Surrogate-model predictions

crystal & symmetry & case & theory & remark & result \\
\hline
zircon-type ZrSiO4 & No. 141 & As_i diffusion, q = +1 & estimated r²SCAN & - & migration barrier 0.64 eV \\
β-gallium oxide & - & Sb dopant on a Ga site paired with a Li interstitial & ML-HSE & - & pair binding energy (Sb_Ga^2+ + Li_i^+ -> (Sb_Ga–Li_i)^3+, energy cost of separating the pair) -0.68 eV \\
Si & Fd-3m & Au migration by the vacancy mechanism, diamond-cubic, on Si's site, paired with a vacancy of Si, charge +1 & surrogate r²SCAN & - & migration barrier 1.14 eV \\
monoclinic HfO2 & P21/c & Al on Hf's site next to As on Hf's site & ML-estimated HSE & shallow levels aren't counted & (2-/4-) thermodynamic transition level above the valence band edge 4.98 eV \\
sinoite (disilicon dinitride oxide) & - & Fe dopant on a Si site paired with a Sc dopant on a Si site & ML-estimated HSE & - & pair binding energy (E_F at the CBM, energy cost of separating the pair) -1.23 eV \\
IGZO & No. 10 & Si dopant on an O site paired with a F interstitial, atomically ordered alloy & surrogate HSE & shallow levels aren't counted & (5+/3+) thermodynamic transition level above the valence band edge 1.19 eV \\
θ-alumina & No. 12 & vacancy-mediated K diffusion on the Al sublattice, q = -5 & ML-estimated HSE & - & migration barrier 2.84 eV \\
zinc-blende gallium antimonide & No. 216 & F dopant on a Sb site paired with a Li interstitial & surrogate HSE & - & pair binding energy (F_Sb^2- + Li_i^+ -> (F_Sb–Li_i)^-, energy cost of separating the pair) 1.07 eV \\
cubic Sc2O3 & Ia-3 & Ga on Sc's site next to Ge on Sc's site & ML-predicted HSE & - & pair binding energy (Ga_Sc^2- + Ge_Sc^- -> (Ga_Sc–Ge_Sc)^3-, energy cost of separating the pair) 0.05 eV \\
zinc-blende indium phosphide & No. 216 & B dopant on an In site paired with a Be dopant on an In site & ML-estimated HSE & shallow levels aren't counted & (+/-) thermodynamic transition level above the valence band edge 0.07 eV \\
MoS2 & P63/mmc & vanadium migration by the interstitial mechanism, bulk 2H, charge +1 & surrogate HSE & - & migration barrier 1.17 eV \\
cubic yttrium oxide & No. 206 & Si dopant on an O site paired with a vanadium interstitial & estimated HSE & shallow levels aren't counted & (0/-) thermodynamic transition level above the valence band edge 3.99 eV \\
β-silicon nitride & - & Ca dopant on a Si site paired with a Se dopant on a N site & surrogate HSE & - & pair binding energy (Ca_Si^2- + Se_N^+ -> (Ca_Si–Se_N)^-, energy cost of separating the pair) 1.63 eV \\
SiC & F-43m & W migration by the interstitial mechanism, 3C, charge +2 & estimated HSE & - & migration barrier 2.39 eV \\
wurtzite zinc oxide & - & Cd dopant on a Zn site paired with a S dopant on an O site & ML-estimated HSE & - & pair binding energy (Cd_Zn^+ + S_O^0 -> (Cd_Zn–S_O)^+, energy cost of separating the pair) 0.19 eV \\
HfZrO4 & Pc & C on O's site next to Zn on Hf's site, an ordered alloy & ML-HSE & shallow levels aren't counted & (4+/2+) thermodynamic transition level above the valence band edge 2.66 eV \\
alpha-quartz SiO2 & P3221 & Cu on Si's site next to Fe on Si's site & estimated HSE & - & pair binding energy (Cu_Si^- + Fe_Si^0 -> (Cu_Si–Fe_Si)^-, energy cost of separating the pair) 1.17 eV \\
h-boron nitride & No. 194 & vacant B site paired with a K interstitial & estimated HSE & - & pair binding energy (Va_B^2- + K_i^+ -> (Va_B–K_i)^-, energy cost of separating the pair) 5.18 eV \\
hexagonal La2O3 & P-3m1 & Sr on La's site next to interstitial Co & ML-HSE & - & pair binding energy (neutral defects, energy cost of separating the pair) 3.92 eV \\
rutile TiO2 & P42/mnm & W on Ti's site next to interstitial Mn & surrogate HSE & shallow levels aren't counted & (2+/+) thermodynamic transition level above the valence band edge 2.74 eV \\
TiSi2 & Fddd & O migration by the vacancy mechanism, C54, on Si's site, paired with a vacancy of Si & estimated r²SCAN & - & migration barrier 1.11 eV \\
magnesium oxide & No. 225 & As dopant on an O site paired with a Ca dopant on a Mg site & ML-HSE & - & pair binding energy (As_O^3+ + Ca_Mg^0 -> (As_O–Ca_Mg)^3+, energy cost of separating the pair) 0.43 eV \\
w-aluminum nitride & - & Na dopant on an Al site paired with a Mn interstitial & ML-estimated HSE & - & pair binding energy (neutral defects, energy cost of separating the pair) 5.57 eV \\
zinc-blende gallium arsenide & - & Co interstitial paired with a K interstitial & ML-HSE & - & pair binding energy (E_F at midgap, energy cost of separating the pair) -0.2 eV \\
wurtzite gallium nitride & No. 186 & As dopant on a N site paired with a Zr dopant on a Ga site & ML-predicted HSE & - & pair binding energy (neutral defects, energy cost of separating the pair) -0.14 eV \\
cuprite cuprous oxide & No. 224 & Ag_i diffusion, q = +1 & estimated HSE & - & migration barrier 0.26 eV \\
tetragonal germanium dioxide & - & Mn dopant on a Ge site paired with a Na dopant on a Ge site & ML-HSE & shallow levels aren't counted & (2+/+) thermodynamic transition level above the valence band edge 0.11 eV \\
2H-WSe2 & P63/mmc & Ca on W's site next to O on Se's site & ML-HSE & shallow levels aren't counted & (2-/3-) thermodynamic transition level below the conduction band edge 0.25 eV \\
SnO2 & P42/mnm & Ge migration by the interstitial mechanism, rutile, charge +4 & ML-predicted HSE & - & migration barrier 0.51 eV \\